# ML estimates for possibly hypothetical materials

Q: What does ML-r2SCAN+rVV10 give for MgB<sub>2</sub>(10-11)/TaMoN(001)?
A: The contact potential is 1.0 eV.

Q: What does ML-r2SCAN+rVV10 give for Fe<sub>3</sub>O<sub>4</sub>(100)/FeAl<sub>6</sub>(111)?
A: The contact potential is 0.2 eV.

Q: What does ML-r2SCAN+rVV10 give for HoTl(110)/CoSi<sub>2</sub>(111)?
A: The contact potential is -1.4 eV.

Task: estimate the ML-r2SCAN+rVV10 result for NbIr(110)/ThTe(110), coincidence cell 2.
Answer: contact potential 2.0 eV

Task: estimate the ML-r2SCAN+rVV10 result for Pd<sub>3</sub>Sn(111)/Ti<sub>2</sub>GaC(0001).
Answer: contact potential 0.0 eV

Q: What does ML-r2SCAN+rVV10 give for Fm-3m Pt(111) on Pm-3m YZn(110), fit 3?
A: The contact potential is 2.2 eV.

Task: estimate the ML-r2SCAN+rVV10 result for CuAu(001)/Pd<sub>2</sub>Si(11-21).
Answer: contact potential -0.7 eV

Task: estimate the ML-r2SCAN+rVV10 result for I4/m Ti5Te4(100) on Pnma IrGe(001).
Answer: contact potential -1.0 eV

Q: What does ML-r2SCAN+rVV10 give for Ti<sub>3</sub>Al(0001)/ThN(111)?
A: The contact potential is 0.6 eV.

Q: What does ML-r2SCAN+rVV10 give for VB(001)/V<sub>2</sub>B<sub>3</sub>(010)?
A: The contact potential is -0.2 eV.

Task: estimate the ML-r2SCAN+rVV10 result for Bi<sub>3</sub>Se<sub>4</sub>(0001)/RuAl(110).
Answer: contact potential -0.1 eV

Q: What does ML-r2SCAN+rVV10 give for Ir(111)/Ir(110), coincidence cell 4?
A: The contact potential is 0.6 eV.